Surrogate-model predictions

SrRuO3(100)/LaCuO3(01-12) stack / ML-estimated r²SCAN+rVV10 / ideal work of separation: 2.85 J/m^2
TbHg(100)/V3B2(100) stack / ML-estimated r²SCAN+rVV10 / ideal work of separation: 3.69 J/m^2
Sr3SiO(010)/NaI(100) stack / ML-estimated r²SCAN+rVV10 / ideal work of separation: 0.47 J/m^2
ScAl3(110)/MgMoN2(10-12) stack / ML-estimated r²SCAN+rVV10 (remark: this method failed a lab check: work of separation) / ideal work of separation: 3.19 J/m^2
Pd3Te2(110)/Sm2O2S(0001) stack / ML-estimated r²SCAN+rVV10 (remark: this method failed a lab check: work of separation) / ideal work of separation: 0.72 J/m^2
Ta(100)/Nb3Pt(100) stack / ML-estimated r²SCAN+rVV10 / ideal work of separation: 4.62 J/m^2
ScPtSb(110)/ZrOS(110) stack / ML-estimated r²SCAN+rVV10 / ideal work of separation: 1.21 J/m^2
Ir(001)/Ti-ended Mn5Si3-structured Ti5Si3(10−11) / ML-estimated r²SCAN+rVV10 (remark: this method has passed no lab check, and failed one on pairs that react) / ideal work of separation: 6.02 J/m^2
TiO(001)/Pt2Si3(0001) stack / ML-estimated r²SCAN+rVV10 / ideal work of separation: 2.39 J/m^2
AlTi4N3(0001)/Sr2B2O5(101) stack / ML-estimated r²SCAN+rVV10 (remark: this method failed a lab check: work of separation) / ideal work of separation: 0.62 J/m^2
La(001)/orthorhombic perovskite-structured LaGaO3(010) / ML-estimated r²SCAN+rVV10 (remark: this method failed a lab check: a work of adhesion's change between two substrates) / ideal work of separation: 3.55 J/m^2
LuS(100)/CoGa(110) stack / ML-estimated r²SCAN+rVV10 / ideal work of separation: 2.14 J/m^2
Th(111)/Ru(10-10) stack / ML-estimated r²SCAN+rVV10 / ideal work of separation: 4.63 J/m^2
NiSi2(111)/CaIr2P2(0001) stack / ML-estimated r²SCAN+rVV10 (remark: this method failed a lab check: work of separation) / ideal work of separation: 2.37 J/m^2
MgAu(100)/MgAg(100) stack / ML-estimated r²SCAN+rVV10 / ideal work of separation: 2.85 J/m^2
Sb(0001)/N-ended δ-MoN-structured MoN(11−20) / ML-estimated r²SCAN+rVV10 (remark: this method has passed no lab check, and failed one on pairs that react) / ideal work of separation: 0.4 J/m^2
Fm-3m VN(100) on P-6m2 TaN(10-10) / ML-estimated r²SCAN+rVV10 / ideal work of separation: 3.19 J/m^2
CuAu3(100)/ZnCr2O4(100) stack / ML-estimated r²SCAN+rVV10 (remark: this method failed a lab check: work of separation) / ideal work of separation: 1.98 J/m^2
P63/mmc NbSe2(0001) on I41/amd YSi2(101) / ML-estimated r²SCAN+rVV10 / ideal work of separation: 1.34 J/m^2
Fe3C(010)/FeRh(100) stack / ML-estimated r²SCAN+rVV10 / ideal work of separation: 4.81 J/m^2
MoC(11-20)/Ba3P2O8(0001) stack / ML-estimated r²SCAN+rVV10 (remark: this method failed a lab check: work of separation) / ideal work of separation: 1.1 J/m^2
Al(100)/IrO2(110) stack / ML-estimated r²SCAN+rVV10 / ideal work of separation: 4 J/m^2
Y2C(10-14)/CuAl(11-2) stack / ML-estimated r²SCAN+rVV10 / ideal work of separation: 2.43 J/m^2
P63/mmc V2AlC(0001) on P-6m2 GaSe(0001) / ML-estimated r²SCAN+rVV10 (remark: this method failed a lab check: work of separation) / ideal work of separation: 1.46 J/m^2
BaAgP(10-10)/B6O(10-11) stack / ML-estimated r²SCAN+rVV10 / ideal work of separation: 1.94 J/m^2
P-3m1 La2O2S(0001) on P63/mmc WSe2(0001) / ML-estimated r²SCAN+rVV10 / ideal work of separation: 0.33 J/m^2
Mo(100)/MoP(10-11) stack / ML-estimated r²SCAN+rVV10 / ideal work of separation: 4.8 J/m^2
Ru(0001)/SrAl4O7(100) stack / ML-estimated r²SCAN+rVV10 (remark: this method failed a lab check: work of separation) / ideal work of separation: 0.97 J/m^2
LiTl(100)/ZnF2(101) stack / ML-estimated r²SCAN+rVV10 (remark: this method failed a lab check: work of separation) / ideal work of separation: 1.84 J/m^2
P63/mmc Al5C3N(0001) on F-43m ZnTe(110) / ML-estimated r²SCAN+rVV10 / ideal work of separation: 0.29 J/m^2
Pd2Si(10-10)/KI(110) stack / ML-estimated r²SCAN+rVV10 (remark: this method failed a lab check: work of separation) / ideal work of separation: 0.6 J/m^2
Ag(001)/fluorite-structured CdF2(110) / ML-estimated r²SCAN+rVV10 (remark: this method failed a lab check: a work of adhesion's change between two substrates) / ideal work of separation: 0.93 J/m^2